Surrogate-model predictions

When P63/mmc AuSn(10-10) on Fm-3m Rb2TeCl6(110) is calculated with ML-predicted r2SCAN+rVV10 (remark: this method failed a lab check: work of separation), the work per unit area to separate the interface into two free surfaces is 0.29 J/m^2.